Surrogate-model predictions

Calculations on a defect pair of a Si-site vacancy and a Co interstitial defect (V_Si–Co_i) in 4H-CSi with surrogate hybrid DFT (HSE06) yield a binding energy Eb ((V_Si–Co_i)^0 formed from V_Si^-1 + Co_i^+1, positive = bound) of 3.42 eV. Calculations on a defect pair of a Mn dopant on a Hf site and a Hf-site vacancy (MnHf–VHf) in monoclinic HfO2 [P2_1/c, monoclinic] with surrogate hybrid DFT (HSE06) yield a binding energy Eb ((Mn_Hf–V_Hf)^-5 formed from Mn_Hf^-1 + V_Hf^-4, positive = bound) of -0.42 eV. With ML-predicted hybrid DFT (HSE06), we obtain for a defect pair of a Si dopant on a Ga site and a W dopant on a Ga site (SiGa–WGa) in zinc-blende AsGa [F-43m, cubic] a binding energy Eb ((Si_Ga–W_Ga)^0 formed from Si_Ga^+1 + W_Ga^-1, positive = bound) of 0.34 eV. Calculations on a defect pair of a Be interstitial defect and a Ni interstitial defect (Be_i–Ni_i) in diamond cubic Si with ML-predicted hybrid DFT (HSE06) yield a binding energy Eb ((Be_i–Ni_i)^+2 formed from Be_i^+2 + Ni_i^0, positive = bound) of 0.14 eV. Calculations on a defect pair of a Be dopant on a Hf site and a Sc dopant on a Hf site (BeHf–ScHf) in ordered Hf0.5Zr0.5O2 [Pc, monoclinic] (ordered alloy) with ML-hybrid DFT (HSE06) yield a binding energy Eb ((Be_Hf–Sc_Hf)^-1 formed from Be_Hf^0 + Sc_Hf^-1, positive = bound) of 0.86 eV. Calculations on Al on B's site next to interstitial Cu in h-BN [P63/mmc] with ML-hybrid DFT (HSE06) yield a binding energy Eb (neutral pair from neutral constituents, positive = bound) of 1.67 eV. With estimated hybrid DFT (HSE06), we obtain for a defect pair of an As dopant on an O site and a Cl interstitial defect (As_O–Cl_i) in cuprite Cu2O a binding energy Eb ((As_O–Cl_i)^+2 formed from As_O^+1 + Cl_i^+1, positive = bound) of 0.71 eV. Calculations on a defect pair of a Si dopant on an Al site and a Cr interstitial defect (Si_Al–Cr_i) in wurtzite AlN with ML-predicted hybrid DFT (HSE06) yield a binding energy Eb ((Si_Al–Cr_i)^+3 formed from Si_Al^+1 + Cr_i^+2, positive = bound) of -1.18 eV. Calculations on a defect pair of a P dopant on an O site and a Se dopant on an O site (PO–SeO) in β-Ga2O3 [C2/m, monoclinic] with surrogate hybrid DFT (HSE06) yield a binding energy Eb (neutral pair from neutral constituents, positive = bound) of 0.37 eV. Calculations on a defect pair of a W dopant on a Mo site and a Zr dopant on a Mo site (WMo–ZrMo) in molybdenite (MoS2) [P6_3/mmc, hexagonal] with estimated hybrid DFT (HSE06) yield a binding energy Eb (neutral pair from neutral constituents, positive = bound) of -0.13 eV. Calculations on Sc on Si's site next to interstitial vanadium (V, which isn't a vacancy) in β-Si3N4 [P63/m] with ML-estimated hybrid DFT (HSE06) yield a binding energy Eb (p-type limit, EF = Ev, positive = bound) of 1.23 eV. With estimated hybrid DFT (HSE06), we obtain for a defect pair of a Na dopant on a Zn site and a Se dopant on an O site (NaZn–SeO) in B4 OZn a binding energy Eb (neutral pair from neutral constituents, positive = bound) of 1.08 eV. Calculations on a defect pair of a Mg dopant on a Zn site and a Nb dopant on a Ga site (MgZn–NbGa) in GaInO4Zn [P2/m, monoclinic] (ordered alloy) with ML-estimated hybrid DFT (HSE06) yield a binding energy Eb ((Mg_Zn–Nb_Ga)^+2 formed from Mg_Zn^0 + Nb_Ga^+2, positive = bound) of 0.07 eV. With ML-estimated hybrid DFT (HSE06), we obtain for a defect pair of a Ca dopant on a Sn site and an In dopant on a Sn site (CaSn–InSn) in tetragonal rutile O2Sn a binding energy Eb (p-type limit, EF = Ev, positive = bound) of 0.66 eV. With ML-predicted hybrid DFT (HSE06), we obtain for a defect pair of an Al dopant on a Ca site and a Na interstitial defect (Al_Ca–Na_i) in CaF2 [Fm-3m, cubic] a binding energy Eb ((Al_Ca–Na_i)^0 formed from Al_Ca^-1 + Na_i^+1, positive = bound) of 1.33 eV. With ML-hybrid DFT (HSE06), we obtain for a defect pair of an As dopant on a Se site and a Na interstitial defect (As_Se–Na_i) in zinc-blende SeZn [F-43m, cubic] a binding energy Eb (neutral pair from neutral constituents, positive = bound) of 2.55 eV. With estimated hybrid DFT (HSE06), we obtain for a defect pair of a Be interstitial defect and a Mn interstitial defect (Be_i–Mn_i) in 2H-S2W a binding energy Eb (neutral pair from neutral constituents, positive = bound) of 0.69 eV. Calculations on a defect pair of substitutional Ga and a Cr interstitial defect (Ga_Ge–Cr_i) in diamond-cubic Ge with ML-hybrid DFT (HSE06) yield a binding energy Eb (EF = Ev + Eg/2, positive = bound) of 0.55 eV. Calculations on a defect pair of a K dopant on a Zr site and a native O interstitial (K_Zr–O_i) in monoclinic O2Zr [P2_1/c, monoclinic] with surrogate hybrid DFT (HSE06) yield a binding energy Eb (neutral pair from neutral constituents, positive = bound) of 1.63 eV. With surrogate hybrid DFT (HSE06), we obtain for a defect pair of a Ce-site vacancy and a native O interstitial (V_Ce–O_i) in cubic CeO2 a binding energy Eb ((V_Ce–O_i)^0 formed from V_Ce^0 + O_i^0, positive = bound) of 1.93 eV. Calculations on As on P's site next to Si on P's site in zinc-blende GaP [F-43m] with surrogate hybrid DFT (HSE06) yield a binding energy Eb (n-type limit, EF = Ec, positive = bound) of 0 eV. With ML-hybrid DFT (HSE06), we obtain for a defect pair of a Ca dopant on an In site and a F interstitial defect (Ca_In–F_i) in bixbyite In2O3 [Ia-3, cubic] a binding energy Eb ((Ca_In–F_i)^-1 formed from Ca_In^-1 + F_i^0, positive = bound) of 0.55 eV. Calculations on a defect pair of a Ca dopant on a Si site and a Na dopant on a Si site (CaSi–NaSi) in alpha-quartz O2Si with ML-estimated hybrid DFT (HSE06) yield a binding energy Eb ((Ca_Si–Na_Si)^-3 formed from Ca_Si^-2 + Na_Si^-1, positive = bound) of 0.68 eV. With ML-hybrid DFT (HSE06), we obtain for B on Ge's site next to Se on Si's site in zinc-blende SiGe [F-43m] (an ordered alloy) a binding energy Eb ((B_Ge–Se_Si)^+1 formed from B_Ge^-1 + Se_Si^+2, positive = bound) of 0.64 eV. Calculations on Hf on Ga's site next to Li on Ga's site in wurtzite GaN [P63mc] with estimated hybrid DFT (HSE06) yield a binding energy Eb (p-type limit, EF = Ev, positive = bound) of 0.24 eV. With ML-predicted hybrid DFT (HSE06), we obtain for a defect pair of substitutional P and a Na interstitial defect (P_C–Na_i) in C [Fd-3m, cubic] a binding energy Eb (neutral pair from neutral constituents, positive = bound) of 1.39 eV. Calculations on Al on Ge's site next to Mg on Ge's site in α-quartz GeO2 [P3121] with ML-estimated hybrid DFT (HSE06) yield a binding energy Eb (EF = Ev + Eg/2, positive = bound) of 0.48 eV. Calculations on Ga on Y's site next to a vacancy of Y in cubic Y2O3 [Ia-3] with estimated hybrid DFT (HSE06) yield a binding energy Eb ((Ga_Y–V_Y)^-1 formed from Ga_Y^0 + V_Y^-1, positive = bound) of 1.03 eV. Calculations on a vacancy of Ga next to a vacancy of In in CuAu-I ordered InGaAs2 [P-4m2] (an ordered alloy) with estimated hybrid DFT (HSE06) yield a binding energy Eb (neutral pair from neutral constituents, positive = bound) of 1.31 eV. Calculations on a defect pair of a Cl dopant on an O site and a Te dopant on an O site (ClO–TeO) in zircon-type HfO4Si with ML-estimated hybrid DFT (HSE06) yield a binding energy Eb (neutral pair from neutral constituents, positive = bound) of 0.79 eV. Calculations on O on As's site next to Zn on B's site in zinc-blende BAs with ML-estimated hybrid DFT (HSE06) yield a binding energy Eb ((O_As–Zn_B)^-1 formed from O_As^0 + Zn_B^-1, positive = bound) of 1.34 eV. Calculations on a defect pair of a C interstitial defect and a Cr interstitial defect (C_i–Cr_i) in rutile O2Ti [P4_2/mnm, tetragonal] with estimated hybrid DFT (HSE06) yield a binding energy Eb ((C_i–Cr_i)^+4 formed from C_i^+2 + Cr_i^+2, positive = bound) of 0.41 eV.